Estimates for ideal, clean interfaces

Pm-3m NbO(100) on Fm-3m Co2MnGa(110) | estimated r2SCAN+rVV10 | work of interfacial separation: 4.07 J m⁻²
TiC (100) (Fm-3m) grown on TlBr (110) (Pm-3m) | estimated r2SCAN+rVV10 (remark: this method failed a lab check: work of separation) | work of interfacial separation: 0.51 J m⁻²
CoCr2O4 (100) (Fd-3m) grown on CuInSe2 (110) (I-42d) | estimated r2SCAN+rVV10 | work of interfacial separation: 1.48 J m⁻²
Ni3Se2 (10-11) (R32) grown on ZnAl2O4 (110) (Fd-3m) | estimated r2SCAN+rVV10 (remark: this method failed a lab check: work of separation) | work of interfacial separation: 0.9 J m⁻²
Ru7B3 (0001) (P6_3mc) grown on YH2 (111) (Fm-3m) | estimated r2SCAN+rVV10 | work of interfacial separation: 3.5 J m⁻²
Mo2GaC (0001) (P6_3/mmc) grown on VIr3 (100) (Pm-3m) | estimated r2SCAN+rVV10 | work of interfacial separation: 6.71 J m⁻²
VSi-ended V3Si (001)/Ga (010) interface | estimated r2SCAN+rVV10 (remark: this method has passed no lab check, and failed one on pairs that react) | work of separation (WoS): 2.98 J m⁻²
Pm-3m LaCd(110) on I41/amd Sn(110) | estimated r2SCAN+rVV10 | work of interfacial separation: 1.86 J m⁻²
W2B (001) (I4/mcm) grown on ZnTe (100) (F-43m) | estimated r2SCAN+rVV10 (remark: this method failed a lab check: work of separation) | work of interfacial separation: 2.22 J m⁻²
AcH2 (110) (Fm-3m) grown on MgSiAs2 (100) (I-42d) | estimated r2SCAN+rVV10 (remark: this method failed a lab check: work of separation) | work of interfacial separation: 1.84 J m⁻²
SrMg2Bi2 (0001) (P-3m1) grown on BeTe (111)B (F-43m) | estimated r2SCAN+rVV10 | work of interfacial separation: 0.97 J m⁻²
Pnma Ni2Si(101) on Fm-3m RbBr(100) | estimated r2SCAN+rVV10 (remark: this method failed a lab check: work of separation) | work of interfacial separation: 0.53 J m⁻²